We used a machine-learned model to estimate what the named method would give for every value below; these are not calculations or measurements. Some random noise has been added.

Note that the ML-r2SCAN+rVV10 relaxed work of adhesion for Cu(111)/Ti-ended TiB2(0001) (aluminium diboride structure) with O impurities at 7.0e14 cm⁻² between film and substrate (remark: this method has passed no lab check, and failed one on pairs that react) is about 1.9 J/m².
The table lists the ML-HSE06 pairwise binding energy for an extra H atom between lattice sites paired with one Zn atom in an interstitial position at nearest-neighbour distance in SrTiO3 (remark: all defects neutral) as 0.7 eV.
With the ML-r2SCAN functional, the bulk-to-interface transfer energy (dopant energy at the best interface site minus that in the semiconductor) for an interface between ZrGe and Si(111) containing one Te atom in place of a host Si atom (remark: an idealized interface) works out to -1.8 eV.
Evaluating the binding energy for a defect pair in diamond with Ca at a site normally held by C next to an interstitial B atom (remark: all defects neutral) with ML-HSE06 gives about 6.7 eV.
Note that the ML-r2SCAN+rVV10 relaxed work of separation (impurity left on the energetically preferred surface) for Rh(111) deposited over 0.78 ML of N on ThO2(111) (fluorite structure) (remark: this method failed a lab check: a work of adhesion's change between two substrates) is 0.39 J/m2.
The relaxed work of separation that ML-r2SCAN+rVV10 assigns to the Sn(100)/B-ended ScB2(11-21) (aluminium diboride structure) boundary decorated with Ti at a dose of 1.1e15 cm^-2 (remark: this method has passed no lab check, and failed one on pairs that react) is 3.2 J/m².
For the work of separation after relaxation for Rh(111) bonded to rutile-type IrO2(101) with Mn at an areal density of 8.2 nm^-2 in between (remark: this method has passed no lab check, and failed one on pairs that react), the ML-r2SCAN+rVV10 value is 3.7 J/m².
Note on a vacancy decorated with one Ge and two Mg on adjacent substitutional sites in silicon: full dissociation energy (cost of separating the cluster into a vacancy and individual dopants, all neutral) with ML-HSE06 is 4.9 eV.
Applied to Pt(111) on fluorite-type CaF2(111) with 9.0e14 atoms/cm² of S between them (remark: this method failed a lab check: a work of adhesion's change between two substrates), ML-r2SCAN+rVV10 gives the relaxed work of adhesion as 0.3 J/m².
Within the ML-r2SCAN approximation, the segregation energy (best interface site versus semiconductor bulk, negative values favour pile-up) for the Hf4CuSi4/Si(001) heterointerface hosting Ga on a host lattice site (remark: an idealized interface) takes the value -1.1 eV.
If you need the segregation energy (minimum dopant energy over interface sites minus its energy within the semiconductor) for the Ta interstitial at the CrGe (FeSi type)/Si(111) interface (remark: an idealized interface), ML-r2SCAN gives -2.1 eV.
The ML-HSE06 number for the neutral complex binding energy of interstitial Pt paired with an extra Pd atom between lattice sites at nearest-neighbour distance in tetragonal SrTiO3 is 0.4 eV.
For reference, the ML-r2SCAN interface segregation energy (lowest-energy interface site minus semiconductor bulk site) for VN on Si(110) with In at a site normally held by Si at the interface (remark: an idealized interface) is about -0.9 eV.
ML-HSE06 puts the neutral complex binding energy for the Zn_Ga substitutional defect paired with Ta occupying one Ga site at nearest-neighbour distance in zinc-blende GaAs at about 1.91 eV.
The entry for Nb on the Zr sublattice and the vanadium interstitial on neighbouring sites in ZrO2 (P21/c) records the ML-HSE06 neutral complex binding energy as 0.9 eV.
Within the ML-r2SCAN approximation, the segregation energy per atom (most stable interface position minus a position inside the semiconductor) for an interface between LaSi2 (ThSi2 type) and SiGe(110) containing one Ti atom in an interstitial position (remark: an idealized interface) takes the value about -1.4 eV.
With the ML-r2SCAN functional, the bulk-to-interface segregation energy for an extra Fe atom between lattice sites at the Ge(110) face beneath a layer of PdH (relaxed from COD 1539199) (remark: an idealized interface) works out to -2.1 eV.
